Learned estimates of DFT results for materials that may not exist:

We ran ML-r2SCAN+rVV10 with HSE06 band edges on a Rh(111) coating on Sr-terminated SrHfO3(101) and found that its n-type SBH is 2.9 eV. When a Cu(001) coating on CdF2(111) is calculated with ML-r2SCAN+rVV10 with HSE06 band edges, the n-type SBH is 0.4 eV. When Cr(110) on Sc2Si2O7(111) (thortveitite structure) is calculated with ML-r2SCAN+rVV10 with HSE06 band edges, the n-type SBH is 1.8 eV. When Ni(001) on YAlO3(100) (orthorhombic perovskite structure) is calculated with ML-r2SCAN+rVV10 with HSE06 band edges, the n-type SBH is 3.3 eV. When a CuPd(110) coating on YF3(111) is calculated with ML-r2SCAN+rVV10 with HSE06 band edges, the n-type SBH is 4.6 eV. When Os(0001) on Ga2O3(01−12) (corundum structure) is calculated with ML-r2SCAN+rVV10 with HSE06 band edges, the n-type SBH is 1.5 eV. We ran ML-r2SCAN+rVV10 with HSE06 band edges on a Nb(110) coating on YTaO4(−111) and found that its n-type SBH is 1.4 eV. When an Ag(111) coating on PbF2(111) is calculated with ML-r2SCAN+rVV10 with HSE06 band edges, the n-type SBH is 2.2 eV.